Please note that all values here are machine-learned estimates of the indicated method's results, not actual calculations or measurements. Some random noise has been added.

ML-predicted r²SCAN puts the segregation energy (best interface site versus semiconductor bulk, negative values favour pile-up) for the PtGe/Si(111) interface with interstitial W (remark: an idealized interface) at about -2.3 eV.
In the case of an interface holding Cl at a dose of 5.8e14 cm^-2 between Ru(0001) and BaSO4(100) (remark: this method failed a lab check: a work of adhesion's change between two substrates), the work of separation after relaxation from ML-predicted r2SCAN+rVV10 is about 0.4 J m⁻².
For a substitutional Te dopant adjacent to Li in an interstitial position (Te_Ge–Li_i) in germanium (Ge), ML-predicted HSE06 gives the binding energy of the complex for neutral pair from neutral constituents (energy released on pairing) as 0.07 eV.
According to ML-predicted HSE06, the binding energy (neutral defects, positive if bound) for Co_i–V_Ge in α-quartz germanium(IV) oxide equals 9.21 eV.
According to ML-predicted HSE06, the binding energy of the complex (neutral defects, positive = bound) for a vacancy of Ge next to Au on Ge's site in zinc-blende SiGe (F-43m, an ordered alloy) equals about 1.2 eV.
This section concerns an interface between Hf5Ge3 (Mn5Si3 type) and Si(100) containing one B atom in an interstitial position (remark: an idealized interface), whose best-site segregation energy (interface minus semiconductor interior) in ML-predicted r²SCAN is about -3.2 eV.
Estimated interstitial binding energy (relative to the existing neutral cluster and a distant neutral interstitial, positive if bound) for the defect in Ge (germanium) made by adding Ta at an interstitial site to a vacant site bordered by two As in substitutional positions (ML-predicted HSE06): about 3.06 eV.
For reference, the ML-predicted r²SCAN energy of segregation (dopant at the optimal interface site minus dopant in the semiconductor) for substitutional N on the Si site located at the Si(110)/HfRh3 boundary (remark: an idealized interface) is -3.35 eV.
For a system consisting of the TeBi3V cluster in diamond-cubic Ge (Fd-3m), the ML-predicted HSE06 vacancy-dopant cluster binding energy (amount by which the neutral cluster lies below all its isolated neutral parts) is 6.69 eV.
What does ML-predicted r²SCAN give for the work of separation after relaxation of the interface between Cu(111) and Ti-terminated Ti2SC(0001) containing 1.3e15 H atoms per square centimetre (remark: not checked against measurements)? about 1.72 J m⁻².
Based on ML-predicted HSE06, the complex binding energy for neutral pair from neutral constituents (positive means attraction) for Br on O's site next to P on Sc's site in cubic Sc2O3 (Ia-3) is estimated at about 0.0 eV.
ML-predicted r2SCAN+rVV10 | the Sn(100)/PtSi(111) interface with Mg at a coverage of 1/2 ML (remark: this method has passed no lab check, and failed one on pairs that react) | relaxed adhesion energy (work per area to split the interface, minimized over which surface keeps the impurity) | about 1.62 J m⁻²
[ML-predicted r²SCAN] The dopant segregation energy for Ti at an interstitial site located at the Ge(110)/TaPd2 boundary (remark: an idealized interface) is about -2.7 eV.
Checked the ML-predicted r2SCAN+rVV10 work of separation after relaxation for Mo(110) on Ru-terminated RuSi(111) with 6.8 atoms of Cr per square nanometre between them (remark: this method has passed no lab check, and failed one on pairs that react) and got 4.83 J m⁻².
